Output of a DFT surrogate

We ran ML-r2SCAN on tetragonal intermetallic Hf4MgPd5 (space group P4/mmm) and found that its permittivity at 633 nm (ε1) is -6.9.
We ran ML-r2SCAN on cubic intermetallic LiCuBe4 (space group F-43m) and found that its permittivity at 633 nm (ε1) is -0.1.